Values estimated by a neural network (not calculations).

Compound  Space group  System  Functional  Surface energy [J m⁻²]
Mo3Os2C  P4132  (211)-oriented surface  ML-r2SCAN  2.98
MnFeZn6  P4/mmm  (112)-oriented surface  ML-r2SCAN  1.18
Ni2GaGe  P21/m  (10-1)-oriented surface  ML-r2SCAN  1.49
La4Mg9Mn12Te2S24  P4/m  (121)-oriented surface  ML-r2SCAN  0.64